Machine-learning estimates, not calculations

wurtzite GaN [P63mc], interstitial Li next to interstitial O
functional: surrogate HSE06 hybrid DFT
binding energy Eb (energy released on pairing) for (Li(i)–O(i))^{1+} from Li(i)^{1+} + O(i)^{0}: 0.55 eV

β-Si3N4 [P63/m], Sn on Si's site next to interstitial H
functional: surrogate HSE06 hybrid DFT
remark: shallow levels aren't counted
(1−/3−) defect level above the top of the valence band: 5.14 eV

monoclinic ZrO2 [P21/c], Zr–Mg defect pair (Zr(i)–Mg(Zr))
functional: estimated HSE06 hybrid DFT
remark: shallow levels aren't counted
(2+/1+) defect level above the top of the valence band: 3.81 eV

bixbyite Y2O3, Si–K defect pair (Si(Y)–K(Y))
functional: estimated HSE06 hybrid DFT
binding energy Eb (energy released on pairing) for (K(Y)–Si(Y))^{1-} from K(Y)^{2-} + Si(Y)^{1+}: 1.14 eV